Surrogate-model predictions

Compound  Functional  Remark  Result
orthorhombic YGe(010)/hexagonal ZrNi₃(101̄0)  surrogate r²SCAN+rVV10  -  work of separation (WoS) 3.24 J m-2
orthorhombic Y₄C₅(010)/hexagonal TaB₂(101̄2)  surrogate r²SCAN+rVV10  -  work of separation (WoS) 4.12 J m-2
cubic CoSi₂(111)/tetragonal TiH₂(112)  surrogate r²SCAN+rVV10  -  work of separation (WoS) 2.32 J m-2
K(110) in contact with B-ended ScB₂(0001)  surrogate r²SCAN+rVV10  this method has passed no lab check, and failed one on pairs that react  interfacial cleavage energy 1.82 J m-2
P-3m1 SiTe2(01-11) on P6/mmm LaGa2(0001)  surrogate r²SCAN+rVV10  -  work of separation (WoS) 2.26 J m-2
CuAu(101) in contact with CaZrO₃(001)  surrogate r²SCAN+rVV10  this method failed a lab check: a work of adhesion's change between two substrates  interfacial cleavage energy 1.02 J m-2
cubic BeS(100)/tetragonal In₂S₃(001)  surrogate r²SCAN+rVV10  -  work of separation (WoS) 0.54 J m-2
cubic LuMg(100)/tetragonal Pd₄Se(110)  surrogate r²SCAN+rVV10  -  work of separation (WoS) 5.19 J m-2
tetragonal Pd₄Se(001)/cubic C(100)  surrogate r²SCAN+rVV10  this method failed a lab check: work of separation  work of separation (WoS) 3.4 J m-2
orthorhombic HfSi(001)/orthorhombic FeB(210)  surrogate r²SCAN+rVV10  -  work of separation (WoS) 2.69 J m-2
hexagonal YB₂(112̄0)/hexagonal LiPd(101̄1)  surrogate r²SCAN+rVV10  -  work of separation (WoS) 2.36 J m-2
Cmcm CaTi2O4(001) on P63/mmc NbSe2(0001)  surrogate r²SCAN+rVV10  -  work of separation (WoS) 1.72 J m-2